Machine-learning estimates, not calculations

Task: estimate the estimated r2SCAN+rVV10 result for Na(110) [Im-3m] with a ScSi(010) [Cmcm] overlayer.
Answer: ideal work of separation (W_sep) 0.8 J/m2

Q: What does estimated r2SCAN+rVV10 give for MoS2(0001) [P63/mmc] with a ZnPtF6(01-12) [R-3] overlayer?
A: The ideal work of separation (W_sep) is 0.2 J/m2.

Task: estimate the estimated r2SCAN+rVV10 result for P4/nmm LaCuOSe(102) on P4mm PbTiO3(100).
Answer: ideal work of separation (W_sep) 1.4 J/m2

Q: What does estimated r2SCAN+rVV10 give for I4/mmm MoSi2(101) on Cmcm Zr3AlN(001)?
A: The ideal work of separation (W_sep) is 3.3 J/m2.

Q: What does estimated r2SCAN+rVV10 give for Pna21 BeSiN2(010) on Pnma Ca2Sn(100)?
A: The ideal work of separation (W_sep) is 1.6 J/m2.

Q: What does estimated r2SCAN+rVV10 give for In(110) [I4/mmm] with a Co2Si(001) [Pnma] overlayer?
A: The ideal work of separation (W_sep) is 2.3 J/m2.

Task: estimate the estimated r2SCAN+rVV10 result for the In(101)/Zr-terminated 211 MAX-structured Zr2SnC(0001) interface (remark: this method has passed no lab check, and failed one on pairs that react).
Answer: separation work 3.1 J/m2

Q: What does estimated r2SCAN+rVV10 give for Co2B(101) [I4/mcm] with a BaPd(010) [Cmcm] overlayer?
A: The ideal work of separation (W_sep) is 2 J/m2.